Estimates for ideal, clean interfaces

{"formula": "Pm-3m HfRu(100) on P42/mnm IrO2(110)", "xc": "ML-estimated r2SCAN+rVV10", "work of separation W_sep [J/m2]": 6.1}